Estimated by a model fitted to DFT

Crystal, Functional, Remark, Work of separation [J/m²]
Nb₂C (201) (Pnma) on top of TiN (100) (Fm-3m), surrogate r²SCAN+rVV10, -, 3.34
Co(0001) on BaWO4(001) (scheelite structure), surrogate r²SCAN+rVV10, this method failed a lab check: a work of adhesion's change between two substrates, 0.76